Values estimated by a neural network for materials that may not exist (not simulated directly):

| crystal | symmetry | functional | remark | result |
|---|---|---|---|---|
| K5Ta7AgRu3O21 | Cmmm | ML-r2SCAN | - | estimated energy gap 0.00 eV |
| LaSe on AlGaN2(000-1) | - | ML-r2SCAN with HSE06 band edges | this method failed a lab check | n-SBH 2.37 eV |
| La2IrAl3 | No. 194 | ML-r2SCAN | - | estimated energy gap 0.00 eV |
| glassy Ta–Co–Hf (69 at.% Ta, 21 at.% Co and 10 at.% Hf) | - | ML-r2SCAN | a learned potential made the glass; the modulus is about 15% above a fully relaxed glass's | elastic modulus (E) 134 GPa |
| Co (0001)/4H-type SiC (11−20) stack | - | ML-r2SCAN+rVV10 | this method failed a lab check | ideal work of separation (W_sep) 3.19 J/m^2 |
| P6_3/mmc Zr2InN (0001)/P4/mbm RbAlF4 (001) interface | - | ML-r2SCAN+rVV10 with HSE06 band edges | this method failed a lab check | n-SBH 5.48 eV |
| P6_3/mmc V2GaC (10-10) on P6_3/mcm Y5Si3 (10-10) | - | ML-r2SCAN+rVV10 | this method failed a lab check | separation work 2.31 J/m^2 |
| LaIrIn (11-21) | No. 189 | ML-r2SCAN | - | WF 3.44 eV |
| calcium in tantalum at 450 K | - | ML-r2SCAN | - | GB segregation free energy -1.19 eV |
| BaSiSe3 | No. 157 | ML-r2SCAN+rVV10 | - | hole effective mass 0.84 m₀ |
| Ga–Ge–Te–Se glass (6 at.% Ga, 39 at.% Ge, 24 at.% Te and 31 at.% Se) | - | an ML model of a learned potential | - | density ρ 4.96 g/cm³ |
| In0.1875Ga0.8125P0.5Sb0.5/AlAs0.625Sb0.375 on GaP(001) | - | ML-HSE06+SOC | this method failed a lab check | conduction band offset (second layer relative to the first layer) -0.32 eV |
| ordered In2.5Al0.5O2 | No. 2 | ML-r2SCAN | - | estimated energy gap 0.00 eV |
| PdO2 | No. 60 | ML-r2SCANh | - | optical permittivity ε_opt 14.5 |
| CaAlSi5O2N7 | P1 | ML-r2SCAN | - | estimated energy gap 4.37 eV |
| Bi6Mo2TeSe18 | No. 1 | ML-HSE06 | - | estimated energy gap 0.88 eV |
| Fe (110)/α-silicon nitride-type Si3N4 (10−10) stack | - | ML-r2SCAN+rVV10 with HSE06 band edges | - | n-SBH 3.71 eV |
| R-3m B6As (0001)/R-3m RbHoO2 (0001) | - | ML-r2SCAN+rVV10 with HSE06 band edges | 4f levels left out | valence band offset (film relative to the substrate) -1.52 eV |
| BaTaO | No. 13 | ML-r2SCAN | - | estimated energy gap 0.00 eV |
| LiAs3N2O13 | No. 12 | ML-r2SCAN | - | high-frequency dielectric constant ε_∞ (r2SCAN) 3.17 |
| NaFeTeO4 (1 2 1) | No. 74 | ML-r2SCAN | - | surface energy γ 0.44 J/m^2 |
| B6N5 | No. 12 | ML-r2SCAN | - | average linear thermal expansion coefficient at 300 K 4.3 ppm/K |
| N9H10ClFO2S | P-1 | ML-r2SCAN+rVV10 | - | hole effective mass 12.8 m₀ |
| RaSr7Al12O24Se2 | No. 160 | ML-r2SCAN | - | optical permittivity ε_opt 2.92 |